Machine-learning estimates for real and hypothetical materials (not first-principles results):

## GaSb/MgSe0.625Te0.375 on Zn0.4375Cd0.5625Te(110)
ML-HSE06+SOC results
remark: this method failed a lab check
conduction band offset of MgSe$_{0.625}$Te$_{0.375}$ with respect to GaSb: 0.53 eV

## BaZnO$_2$(10-10) (P3$_1$21)/GdNbO$_4$(010) (C2/c)
ML-r2SCAN+rVV10 with HSE06 band edges results
remark: 4f levels left out
valence band offset of BaZnO$_2$ with respect to GdNbO$_4$: 1.25 eV

## AgPt$_2$S$_3$ (#131), neutral V$_{\mathrm{Pt}}$, Pt-rich
ML-r²SCAN results
E$_f$: 1.53 eV

## Sr$_2$CoSi$_2$O$_7$ (#113)
ML-r2SCAN+U results
effective mass of holes: 18.0 m_0